| compound | method | Schottky barrier Φn [eV] |
|---|---|---|
| Sn(100) on Sr2TiO4(001) (K2NiF4 structure) | ML-r²SCAN+rVV10 with HSE06 band edges | 0.3 |
| Tl (0001)/α-silicon nitride-structured Si3N4 (10−10) | ML-r²SCAN+rVV10 with HSE06 band edges | 4.0 |
| Al (111)/PbF2 (111) | ML-r²SCAN+rVV10 with HSE06 band edges | 1.7 |
| RuAl (110)/MgTiO3 (10−14) | ML-r²SCAN+rVV10 with HSE06 band edges | 1.2 |
| Ag (001)/Ca-ended CaTiO3 (010) | ML-r²SCAN+rVV10 with HSE06 band edges | 1.3 |
| Ir (001)/diamond-structured C (001) | ML-r²SCAN+rVV10 with HSE06 band edges | 4.5 |
| In (101)/Bi2O3 (−101) | ML-r²SCAN+rVV10 with HSE06 band edges | 1.2 |
| Os (0001)/NaF (110) | ML-r²SCAN+rVV10 with HSE06 band edges | 3.8 |
| CuPd (110)/rutile-structured SiO2 (110) | ML-r²SCAN+rVV10 with HSE06 band edges | 3.7 |
| Sb (0001)/YF3 (111) | ML-r²SCAN+rVV10 with HSE06 band edges | 4.5 |
| Pb(111) on YF3(111) (β-YF3 structure) | ML-r²SCAN+rVV10 with HSE06 band edges | 4.0 |
| Rh (111)/corundum-structured Al2O3 (0001) | ML-r²SCAN+rVV10 with HSE06 band edges | 5.7 |
| V (110)/Hf-ended SrHfO3 (101) | ML-r²SCAN+rVV10 with HSE06 band edges | 1.7 |
| Pd (111)/rutile-structured TiO2 (110) | ML-r²SCAN+rVV10 with HSE06 band edges | 0.7 |
| Sc (0001)/LiTaO3 (10−10) | ML-r²SCAN+rVV10 with HSE06 band edges | 0.6 |
| Ga (010)/KCl (110) | ML-r²SCAN+rVV10 with HSE06 band edges | 2.8 |
| CuZn (110)/Sc2Si2O7 (110) | ML-r²SCAN+rVV10 with HSE06 band edges | 1.9 |
| TiAl(101) on BaO-ended BaSnO3(001) (cubic perovskite structure) | ML-r²SCAN+rVV10 with HSE06 band edges | -0.7 |
| Zn (0001)/MgSiN2 (010) | ML-r²SCAN+rVV10 with HSE06 band edges | 2.7 |
| Ta (110)/SrMoO4 (112) | ML-r²SCAN+rVV10 with HSE06 band edges | 0.7 |
| Cu(111) on BaF2(110) (fluorite structure) | ML-r²SCAN+rVV10 with HSE06 band edges | 4.1 |
| Mg(0001) on ZnO(11−20) (wurtzite structure) | ML-r²SCAN+rVV10 with HSE06 band edges | -0.3 |
| Rh (111)/ZnAl2O4 (001) | ML-r²SCAN+rVV10 with HSE06 band edges | 3.0 |
| Ir (111)/Li3PO4 (110) | ML-r²SCAN+rVV10 with HSE06 band edges | 5.1 |